A fitted model's guesses for materials that may not exist (not simulated directly)

Calculations on Hf2Zr2Pt (C2/m) with ML-DFT (r2SCAN) yield an interband ε2 (1 eV) of 45.
Calculations on BaLa5Bi6 (P63/mmc) with ML-r²SCAN+rVV10 yield a universal anisotropy index of 1.2.
Calculations on intermetallic Mn6Cu5Ag (Cmmm) with ML-DFT (r2SCAN) yield an absorption of a small sphere in water (400 to 700 nm) of 19 μm²/μm³.
With ML-DFT (r2SCAN), we obtain for intermetallic Ag6Ga3Al2 (R-3m) a sunlight absorbed by an opaque piece of 17 %.
With ML-r²SCAN+U shifted to the HSE06 gap, we obtain for CaV3(BO3)4 (P1) a birefringence at 589 nm of 0.7.
With ML-DFT (r2SCAN), we obtain for Y2NiC4 (yttrium nickel carbide) (Pm) a size of the spin polarisation at Fermi level of 4 %.
With ML-DFT (r2SCAN), we obtain for Sb3Zr2In3 (Pmmm) an absorption of a small sphere in water (700 to 1350 nm) of 4.6 μm²/μm³.
Calculations on Sr4Hf3ZrO12 (strontium hafnium zirconium oxide) (P321) with ML-r²SCAN shifted to the HSE06 gap yield a birefringence at 589 nm of 0.015.
With ML-DFT (r2SCAN), we obtain for NaBaMnH6 (sodium barium manganese hydride) (F-43m) a widest phonon gap of 485 cm-1.
Calculations on Sr2Pd3Mn2 (C2/m) with ML-r²SCAN+rVV10 yield a volume of 21 Å³ per atom.
Calculations on NaSi5As2 (C2/m) with ML-DFT (r2SCAN) yield a bulk over shear modulus of 1.7.
With ML-r²SCAN+U and HSE06, we obtain for SrMgNiF6 (strontium magnesium nickel fluoride) (P-31c) a total infrared intensity of 2068 km/mol.